BaMoO4 (space group P2_1/c, No. 14), Br substitutional on O, defect formation energy minimized over growth conditions
functional: ML-r2SCAN with HSE06 band edges
remark: further charges may be stable
formation energy with the Fermi level at midgap: 1.04 eV

Sr2ScCu3IrN2 (space group P4mm)
functional: ML-PBEsol
predicted energy band gap: 0.00 eV